Surrogate-model predictions for materials that may not exist.

amorphous Co52Ti43P5 oxide was studied in ML-r2SCAN+rVV10 (remark: a learned potential made the glass), where its average cation coordination equals 5.1.
amorphous 54Nb2O5–46Ta2O5 (mol%) was studied in ML-r2SCAN+rVV10 (remark: a learned potential made the glass), where its average cation coordination equals 5.6.
amorphous 46.8Nb2O5–38.7BaO–14.5B2O3 (mol%) was studied in ML-r2SCAN+rVV10 (remark: a learned potential made the glass), where its average cation coordination equals 5.8.
amorphous 78.8TiO2–12.1La2O3–9.1Bi2O3 (mol%) was studied in ML-r2SCAN+rVV10 (remark: a learned potential made the glass), where its average cation coordination equals 6.1.
Within ML-r2SCAN+rVV10, amorphous Si68Al32 oxynitride with 8% N (remark: a learned potential made the glass) is found to have an average cation coordination of 4.1.
amorphous 65.6TiO2–23.3TeO2–11.1Ta2O5 (mol%) was studied in ML-r2SCAN+rVV10 (remark: a learned potential made the glass), where its average cation coordination equals 5.3.
Within ML-r2SCAN+rVV10, amorphous 47ZnO–24GeO2–21WO3–8SiO2 (mol%) (remark: a learned potential made the glass) is found to have an average cation coordination of 4.5.
amorphous 63SiO2–37TiO2 (mol%) was studied in ML-r2SCAN+rVV10 (remark: a learned potential made the glass), where its average cation coordination equals 4.3.